Within ML-DFT (r2SCAN), CsSbBrF₃ (space group #2) is found to have a bulk modulus of 13.4 GPa.
Within ML-DFT (r2SCAN), Fr2WO4 (space group I4/mmm) is found to have a bulk modulus of 47.4 GPa.
Within ML-DFT (r2SCAN), W2Ni3Si (space group R-3m) is found to have a bulk modulus of 291 GPa.
Ba3SrCd4As6 (space group C2/m) was studied in ML-r2SCAN+rVV10, where its bulk modulus equals 50.2 GPa.